Machine-learning estimates for real and hypothetical materials.

ML-r²SCAN+rVV10 with HSE06 band edges run on K(110) on LaScO3(100) (orthorhombic perovskite structure) finished: electron barrier = 1.42 eV
ML-r²SCAN+rVV10 with HSE06 band edges run on Fe(110)/Sr-terminated orthorhombic perovskite-type SrZrO3(010) stack finished: electron barrier = 1.41 eV
ML-r²SCAN+rVV10 with HSE06 band edges run on CuZn(110) on BaF2(110) (fluorite structure) finished: electron barrier = 3.69 eV
ML-r²SCAN+rVV10 with HSE06 band edges run on Os(0001)/wurtzite-type ZnO(11−20) stack finished: electron barrier = 0.21 eV
ML-r²SCAN+rVV10 with HSE06 band edges run on Os(0001)/wurtzite-type BeO(10−10) stack finished: electron barrier = 5.64 eV
ML-r²SCAN+rVV10 with HSE06 band edges run on Re(0001)/SiO2(101) (α-cristobalite type) stack finished: electron barrier = 3.67 eV
ML-r²SCAN+rVV10 with HSE06 band edges run on CuPd(110)/thortveitite-type Sc2Si2O7(111) stack finished: electron barrier = 2.54 eV
ML-r²SCAN+rVV10 with HSE06 band edges run on Ir(111)/paratellurite-type TeO2(101) stack finished: electron barrier = 2.00 eV
ML-r²SCAN+rVV10 with HSE06 band edges run on Pb(111)/paratellurite-type TeO2(101) stack finished: electron barrier = 1.38 eV
ML-r²SCAN+rVV10 with HSE06 band edges run on NiAl(110)/rock salt-type BaO(110) stack finished: electron barrier = 0.31 eV
ML-r²SCAN+rVV10 with HSE06 band edges run on Ru(0001)/fluorite-type CdF2(111) stack finished: electron barrier = 0.63 eV
ML-r²SCAN+rVV10 with HSE06 band edges run on Bi(0001)/BN(110) (zinc blende type) stack finished: electron barrier = 2.21 eV
ML-r²SCAN+rVV10 with HSE06 band edges run on CoAl(110) on C(111) (diamond structure) finished: electron barrier = 4.00 eV
ML-r²SCAN+rVV10 with HSE06 band edges run on Sb(0001)/antifluorite-type Na2O(110) stack finished: electron barrier = 1.22 eV
ML-r²SCAN+rVV10 with HSE06 band edges run on Co(0001)/scheelite-type CaWO4(001) stack finished: electron barrier = 1.36 eV
ML-r²SCAN+rVV10 with HSE06 band edges run on AgMg(110)/lithium niobate-type LiNbO3(11−20) stack finished: electron barrier = 0.55 eV
ML-r²SCAN+rVV10 with HSE06 band edges run on Ir(001)/wurtzite-type AlN(10−10) stack finished: electron barrier = 3.44 eV
ML-r²SCAN+rVV10 with HSE06 band edges run on Ni(111)/orthorhombic perovskite-type CaTiO3(100) stack finished: electron barrier = 0.24 eV
ML-r²SCAN+rVV10 with HSE06 band edges run on Pt(001) on ZnTiO3(10−14) (ilmenite structure) finished: electron barrier = 2.00 eV
ML-r²SCAN+rVV10 with HSE06 band edges run on Cu3Au(111)/TiO2-terminated cubic perovskite-type SrTiO3(001) stack finished: electron barrier = 0.32 eV
ML-r²SCAN+rVV10 with HSE06 band edges run on Tl(0001)/cubic perovskite-type KMgF3(110) stack finished: electron barrier = 2.87 eV
ML-r²SCAN+rVV10 with HSE06 band edges run on TiAl(101) on Li2CO3(001) (zabuyelite structure) finished: electron barrier = 2.87 eV
ML-r²SCAN+rVV10 with HSE06 band edges run on Cu(001)/rock salt-type ScN(001) stack finished: electron barrier = -0.18 eV
ML-r²SCAN+rVV10 with HSE06 band edges run on Re(0001)/Ga2O3(0001) (corundum type) stack finished: electron barrier = 1.62 eV